Surrogate-model predictions

Compound & Space group & System & Method & Result \\
\hline
HfO2 & Pca21 & W on Hf's site next to Y on Hf's site & ML-estimated DFT-HSE06 & complex binding energy (neutral pair from neutral constituents, energy released on pairing) 3.15 eV \\
cadmium telluride (CdTe) & - & Cr–Cr complex (Cr(i)–Cr(i)) & estimated DFT-HSE06 & complex binding energy (Fermi energy at the valence band edge, energy released on pairing) -0.54 eV \\
rutile SnO2 & P42/mnm & Nb on Sn's site next to interstitial O & ML-DFT-HSE06 & complex binding energy (Nb(Sn)[+1] + O(i)[−2] → (Nb(Sn)-O(i))[−1], energy released on pairing) 1.63 eV \\
ZrSiO4 & I41/amd & Bi migration by the interstitial mechanism, zircon-type, charge +3 & ML-DFT-r2SCAN & migration barrier 1.23 eV \\